None of the values below was calculated or measured; each is a machine-learned estimate of what the named method would yield. Some random noise has been added.

The entry for In(101) on rock salt-type VC(110) with H at an areal density of 13.1 nm^-2 trapped beneath the film (remark: this method has passed no lab check, and failed one on pairs that react) records the estimated r2SCAN+rVV10 work of separation after relaxation as about 0.7 J/m2.
The relaxed separation energy per unit area obtained with estimated r2SCAN for Sn(100)/rock salt-type BaO(001) with Mn at 13.1 atoms per nm² between film and substrate (remark: not checked against measurements) is about 1.49 J/m².
Estimated r2SCAN+rVV10 | Ru(0001) on Si-ended X1 oxyorthosilicate-type La2SiO5(010) with S at 0.10 monolayer coverage between them (remark: this method failed a lab check: a work of adhesion's change between two substrates) | work of separation | about 1.2 J/m2
What does estimated r2SCAN+rVV10 give for the interfacial work of separation (both surfaces relaxed, impurity retained by the one that binds it more strongly) of baddeleyite-type HfO2(111) covered first with 8.2 F atoms per square nanometre and then with Ag(111) (remark: this method failed a lab check: a work of adhesion's change between two substrates)? 1.6 J/m².
Result for an overlayer of In(101) on TiO2-ended cubic perovskite-type SrTiO3(001) with a sheet density of 6.6e14 Zr atoms per cm² at the buried interface (remark: this method failed a lab check: a work of adhesion's change between two substrates), estimated r2SCAN+rVV10 level, work of adhesion (energy per area to part the interface into relaxed surfaces, leaving the impurity where the energy is lower): 2.67 J/m².
Turning to Al(001) on MoSi2(001) (molybdenum disilicide structure) with 2.2 atoms/nm² of F where the two meet (remark: not checked against measurements), the estimated r2SCAN interfacial work of separation amounts to 1.31 J/m².
For reference, the estimated r2SCAN+rVV10 work of separation after relaxation for X1 oxyorthosilicate-type La2SiO5(-101) coated with TiAl(101), with 4.1e14 atoms/cm² of O at the boundary (remark: this method failed a lab check: a work of adhesion's change between two substrates) is about 1.23 J/m2.
The estimated r2SCAN data give the relaxed film-substrate work of separation for Sb(0001) on S-ended 211 MAX-type Ti2SC(0001) with 3.8e14 Cl atoms per square centimetre where the two meet (remark: not checked against measurements) as 0.09 J/m².
Note that the estimated r2SCAN film-substrate work of separation (including relaxation, with the impurity remaining on the surface where it is more stable) for the Co(0001)/X1 oxyorthosilicate-type La2SiO5(100) interface with H at a coverage of 1/3 ML (remark: not checked against measurements) is 0.70 J/m2.
Evaluating the work of separation (relaxed, with the impurity staying on whichever surface gives the lower energy) for Sn(100) on NbO(110) (niobium monoxide structure) with 1.12 ML of Ti trapped beneath the film (remark: not checked against measurements) with estimated r2SCAN gives 2.5 J/m².
The estimated r2SCAN data give the relaxed separation energy per unit area for Pd(001) bonded to β-silicon nitride-type Si3N4(0001) with 12.0 B atoms per square nanometre in between (remark: not checked against measurements) as 2.4 J/m².
If you need the relaxed work of separation (impurity left on the energetically preferred surface) for Ir(001) on RuB2(110) (ruthenium diboride structure) with 0.83 ML of H between them (remark: not checked against measurements), estimated r2SCAN gives 2.4 J/m².
Based on estimated r2SCAN+rVV10, the relaxed work of adhesion for the Mo(110)/Nb2O5(111) (B-type pentoxide structure) stack with C impurities at 1.4e15 cm⁻² between the layers (remark: this method failed a lab check: a work of adhesion's change between two substrates) is estimated at 0.8 J/m².
